Estimates for ideal, clean interfaces

According to ML-predicted r2SCAN+rVV10, a MnF2(100) (P42/mnm)/SrAl4O7(110) (C2/c) junction has an ideal work of separation of 1.22 J m-2. At the ML-predicted r2SCAN+rVV10 level, the interface between Ag(001) and CaMoO4(112) (remark: this method failed a lab check: a work of adhesion's change between two substrates) shows an ideal work of separation of 0.59 J m-2. According to ML-predicted r2SCAN+rVV10, a MoTe2(001) (P21/m)/TbTe(100) (Fm-3m) junction has an ideal work of separation of 0.76 J m-2. At the ML-predicted r2SCAN+rVV10 level, a ThNi2(0001) (P6/mmm)/AgLaOS(001) (P4/nmm) junction (remark: this method failed a lab check: work of separation) shows an ideal work of separation of 2.34 J m-2. According to ML-predicted r2SCAN+rVV10, a Mo(111) (Im-3m)/MgB4(100) (Pnma) junction (remark: this method failed a lab check: work of separation) has an ideal work of separation of 3.4 J m-2. At the ML-predicted r2SCAN+rVV10 level, a ScNi2(111) (Fd-3m)/Sb2Te2Se(0001) (R-3m) junction (remark: this method failed a lab check: work of separation) shows an ideal work of separation of 2.13 J m-2. According to ML-predicted r2SCAN+rVV10, a ScPt(110) (Pm-3m)/Sr2Nb2O7(010) (Cmc21) junction (remark: this method failed a lab check: work of separation) has an ideal work of separation of 1.52 J m-2. At the ML-predicted r2SCAN+rVV10 level, a SrSn(001) (Cmcm)/Hf3Te2(001) (I4/mmm) junction shows an ideal work of separation of 0.45 J m-2. At the ML-predicted r2SCAN+rVV10 level, C2/m Zn2V2O7(110) on P63/mmc LaSeF(10-12) shows an ideal work of separation of 1.13 J m-2. At the ML-predicted r2SCAN+rVV10 level, a ScSe(100) (Fm-3m)/LaZn5(10-10) (P6/mmm) junction shows an ideal work of separation of 1.2 J m-2. According to ML-predicted r2SCAN+rVV10, an AlSb(111)A (F-43m)/RbTbSe2(0001) (R-3m) junction has an ideal work of separation of 0.33 J m-2. At the ML-predicted r2SCAN+rVV10 level, the interface between Sn(100) and Sr-terminated SrZrO3(101) (remark: this method failed a lab check: a work of adhesion's change between two substrates) shows an ideal work of separation of 0.79 J m-2.